Machine-learning estimates, not calculations

Task: estimate the surrogate r²SCAN+rVV10 result for a film of SnNb2O6(001) on SnO2(101).
Answer: interface separation energy 1.7 J/m2

Q: What does surrogate r²SCAN+rVV10 give for a film of MnAl(001) on Zr3Te(101)?
A: The interface separation energy is 3.1 J/m2.

Task: estimate the surrogate r²SCAN+rVV10 result for a film of SrSn(010) on Ni2Si(101).
Answer: interface separation energy 1.6 J/m2

Q: What does surrogate r²SCAN+rVV10 give for P6/mmm SrPd5(10-10) on I-42d MgGeAs2(110) (remark: this method failed a lab check: work of separation)?
A: The interface separation energy is 2.9 J/m2.

Task: estimate the surrogate r²SCAN+rVV10 result for a film of Pd7Se2(10-1) on InPO4(011) (remark: this method failed a lab check: work of separation).
Answer: interface separation energy 1.2 J/m2

Q: What does surrogate r²SCAN+rVV10 give for P63/mmc Mg(10-10) on C2/m NbSb2(10-1)?
A: The interface separation energy is 1.2 J/m2.

Q: What does surrogate r²SCAN+rVV10 give for a film of LaZn5(10-10) on IrO2(110)?
A: The interface separation energy is 3.8 J/m2.

Task: estimate the surrogate r²SCAN+rVV10 result for a film of Co2MnSi(111) on MgSiAs2(110) (remark: this method failed a lab check: work of separation).
Answer: interface separation energy 2.8 J/m2

Q: What does surrogate r²SCAN+rVV10 give for a film of CoAsS(120) on ilmenite-type CaSnO3(01-12)?
A: The interface separation energy is 0.8 J/m2.

Q: What does surrogate r²SCAN+rVV10 give for a film of Ni2In3(01-11) on Nb3Sn(111)?
A: The interface separation energy is 2.8 J/m2.

Task: estimate the surrogate r²SCAN+rVV10 result for a film of Li3P(0001) on LuTaO4(010).
Answer: interface separation energy 0.6 J/m2

Task: estimate the surrogate r²SCAN+rVV10 result for a film of Ti3Se4(10-10) on FeNi3(110).
Answer: interface separation energy 2.4 J/m2

Q: What does surrogate r²SCAN+rVV10 give for P4/mcc NbTe4(111) on P-3m1 HfS2(0001) (remark: this method failed a lab check: work of separation)?
A: The interface separation energy is 0.2 J/m2.

Q: What does surrogate r²SCAN+rVV10 give for F-43m TmNiSb(100) on P42/mnm TiO2(100)?
A: The interface separation energy is 1.5 J/m2.

Task: estimate the surrogate r²SCAN+rVV10 result for a film of SmRh(111) on Pt2B(0001).
Answer: interface separation energy 3.6 J/m2

Q: What does surrogate r²SCAN+rVV10 give for a film of YCu5(11-21) on hexagonal CdSe(10-10) (remark: this method failed a lab check: work of separation)?
A: The interface separation energy is 1.4 J/m2.

Task: estimate the surrogate r²SCAN+rVV10 result for a film of NbPd3(112) on CdCl2(0001) (remark: this method failed a lab check: work of separation).
Answer: interface separation energy 0.5 J/m2

Task: estimate the surrogate r²SCAN+rVV10 result for a film of TmMg(100) on MnIr(112).
Answer: interface separation energy 3.6 J/m2

Q: What does surrogate r²SCAN+rVV10 give for a film of Pt2Si(101) on ZrTe5(010)?
A: The interface separation energy is 0.9 J/m2.

Task: estimate the surrogate r²SCAN+rVV10 result for a film of cubic La(111) on NbIr(110).
Answer: interface separation energy 3.2 J/m2

Task: estimate the surrogate r²SCAN+rVV10 result for a film of Zr3Ge(100) on Li(100).
Answer: interface separation energy 1.8 J/m2

Task: estimate the surrogate r²SCAN+rVV10 result for a film of MnF2(100) on MgSb2O6(101).
Answer: interface separation energy 1.5 J/m2

Q: What does surrogate r²SCAN+rVV10 give for a film of Pd2B(101) on YTaO4(001) (remark: this method failed a lab check: work of separation)?
A: The interface separation energy is 1.1 J/m2.

Task: estimate the surrogate r²SCAN+rVV10 result for I4/m Hf5Te4(110) on Pm-3m YPd3(100).
Answer: interface separation energy 2.4 J/m2

Task: estimate the surrogate r²SCAN+rVV10 result for a film of SrSn2As2(0001) on LiGa(100).
Answer: interface separation energy 0.7 J/m2

Q: What does surrogate r²SCAN+rVV10 give for a film of Ti2O(01-11) on YbIn(111)?
A: The interface separation energy is 2.1 J/m2.

Task: estimate the surrogate r²SCAN+rVV10 result for Fm-3m Pd(100) on P63/mmc Ru(0001).
Answer: interface separation energy 4.4 J/m2

Task: estimate the surrogate r²SCAN+rVV10 result for Fm-3m Ir(111) on I41/amd BaCu2O2(100) (remark: this method failed a lab check: work of separation).
Answer: interface separation energy 1.7 J/m2

Q: What does surrogate r²SCAN+rVV10 give for a film of YGe(001) on Zr5Si3(10-10)?
A: The interface separation energy is 2.7 J/m2.

Task: estimate the surrogate r²SCAN+rVV10 result for Im-3m Cs(110) on P42/mnm SnO2(110) (remark: this method failed a lab check: work of separation).
Answer: interface separation energy 1.3 J/m2

Task: estimate the surrogate r²SCAN+rVV10 result for a film of YSb(100) on SrZrN2(10-14) (remark: this method failed a lab check: work of separation).
Answer: interface separation energy 0.8 J/m2

Q: What does surrogate r²SCAN+rVV10 give for the Pt(111)/RuB2(110) (ruthenium diboride structure) interface (remark: this method has passed no lab check, and failed one on pairs that react)?
A: The work of interfacial separation per unit area is 4.3 J/m2.